Rough figures, taken from calculations and perturbed at random

| Compound | Symmetry | System | Functional | Remark | Binding energy (positive if they attract) (between neutral defects) [eV] |
|---|---|---|---|---|---|
| HfO2 | Pca21 | La on the Hf site next to Mg at a Hf site | approximate HSE06 | the host may rearrange around Mg_Hf(0) | 1.43 |